Surrogate-model predictions

Crystal	Symmetry	System	Functional	Binding energy (positive if they attract) (between neutral defects) [eV]
monoclinic HfO2	P21/c	nearest-neighbor pair of zirconium on the hafnium site and silicon in place of one oxygen atom	estimated HSE06	0.16